Properties predicted by machine learning.

compound  symmetry  theory  reflectance at the local minimum of the reflection spectrum [%]
Ba4SrCa2YSe4S3  P4mm  ML-r2SCAN+rVV10  6
Be$_{5}$Sr  No. 191  ML-r²SCAN  43
Zn$_{4}$Pt$_{15}$Pd  No. 123  ML-r²SCAN  62
Ba$_{8}$Al$_{3}$SbPb$_{12}$  No. 69  ML-r²SCAN  47
TaZr$_{14}$Hf  No. 225  ML-r²SCAN  49
BaCaPt2  P-6m2  ML-r²SCAN  27
La$_{2}$IrHf$_{3}$  No. 164  ML-r²SCAN  51
Zr$_{6}$Al$_{11}$SiIr$_{2}$Au  No. 63  ML-r²SCAN  47
Ga$_{4}$Rh$_{3}$NiCa$_{2}$  No. 115  ML-r²SCAN  55
Rh$_{2}$Mg$_{4}$Sr  No. 136  ML-r²SCAN  56
Pt$_{3}$PdIr$_{3}$Cu$_{2}$  No. 71  ML-r²SCAN  69
Ge$_{2}$PtP  No. 107  ML-r²SCAN  48
FeTc$_{2}$Ge$_{3}$  No. 65  ML-r²SCAN  44
Au$_{6}$Bi$_{5}$Sn$_{4}$Ga  No. 6  ML-r²SCAN  71
SrAu10Sn  Pmmm  ML-r²SCAN  50
Ru$_{17}$Ir$_{2}$C$_{12}$O$_{9}$  No. 71  ML-r²SCAN  42
B$_{3}$InPo  No. 221  ML-r²SCAN  43
CuNiTbSi$_{2}$  No. 119  ML-r²SCAN  39
AlCu$_{3}$La$_{4}$  No. 25  ML-r²SCAN  51
La$_{3}$AsTe$_{2}$  No. 15  ML-r2SCAN+rVV10  11
Y$_{3}$Ag$_{3}$Mo$_{8}$As$_{6}$W  No. 63  ML-r²SCAN  48
ZnMg$_{3}$Sb$_{12}$  No. 186  ML-r2SCAN+rVV10  55
Mn$_{3}$Ta  No. 225  ML-r²SCAN  47
Au$_{3}$Ni$_{3}$Sc$_{4}$Zr$_{2}$  No. 8  ML-r²SCAN  46